The following values are all machine-learning estimates of the named functional's results, rather than calculations or measurements. Some random noise has been added.

Turning to the gold(001)/nickel monosilicide (011) interface with H at a dose of 5.0e14 cm^-2 (remark: this method has passed no lab check, and failed one on pairs that react), the estimated r2SCAN+rVV10 interfacial work of separation amounts to 2.0 J m⁻².
Next is tungsten at a substitutional site neighboring a ruthenium interstitial defect in diamond cubic Si, where estimated HSE06 puts the binding energy (neutral defects, isolated defects minus complex) at 1.5 eV.
The entry for a defect pair of a Ga-site vacancy and Ag in an interstitial position (V_Ga–Agᵢ) in zincblende gallium(III) phosphide (F-43m) records the estimated HSE06 association energy for neutral defects (energy released on pairing) as 4.5 eV.
The estimated HSE06 prediction for the total binding energy (energy released on assembling the neutral cluster from isolated neutral defects) of a dopant-vacancy complex of composition MgSe3V in Si is 9.1 eV.
This section concerns the vanadium(110)/nickel disilicide (110) interface with C at 0.31 monolayer coverage (remark: not checked against measurements), whose film-substrate work of separation (including relaxation, with the impurity remaining on the surface where it is more stable) in estimated r²SCAN is about 2.9 J m⁻².
With the estimated r²SCAN functional, the segregation energy (final minus initial energy as the dopant leaves the semiconductor interior for the best interface site) for an interface between niobium trialuminide and silicon(100) containing interstitial Ti (remark: an idealized interface) works out to -1.8 eV.
Checked the estimated r²SCAN separation energy per unit area (after relaxation, impurity kept on the side that minimizes the energy) for lanthanum(001) on Hf-terminated strontium hafnate (101) with 3.8e14 B atoms per square centimetre trapped beneath the film (remark: not checked against measurements) and got about 1.2 J m⁻².
If estimated r²SCAN is used for the ScPd2Ga/silicon(100) interface with the As-on-Si substitution (remark: an idealized interface), the resulting segregation energy (dopant energy at the best interface site minus that inside the semiconductor) is -0.9 eV.
The E_bind (neutral defects, positive if bound) obtained with estimated HSE06 for Y on Si's site next to interstitial Au in 4H-SiC (P63mc) is 1.01 eV.
The entry for Al on the Si site adjacent to H on the Ge site in zinc-blende SiGe (F-43m, cubic, ordered alloy) records the estimated HSE06 Eb for neutral defects (positive if bound) as 1.3 eV.
Estimated r²SCAN predicts the work of separation (relaxed, with the impurity staying on whichever surface gives the lower energy) for thorium dioxide (111) covered first with 0.18 ML of C and then with titanium nitride (001) (remark: not checked against measurements) to be 0.7 J m⁻².
